## CsCl-type VTc(100) on top of cubic MgSe₂(100), coincidence cell 2
ML-r2SCAN+rVV10 with HSE06 band edges results
remark: this method failed a lab check
electron injection barrier: 1.40 eV

## Fm-3m Ni(111) on C2/m Lu2Si2O7(110)
ML-r2SCAN+rVV10 with HSE06 band edges results
remark: this method failed a lab check
electron injection barrier: 2.35 eV